Within ML-r2SCAN, NiAuZn in Cmcm, No. 63 is found to have an absorptive part of the interband relative permittivity at 1 eV of 29.
Sr$_3$As$_2$MoO$_9$ in P-3m1, No. 164 was studied in ML-r2SCAN+U, where its gap to the next-higher conduction band in the same spin channel equals 0.1 eV.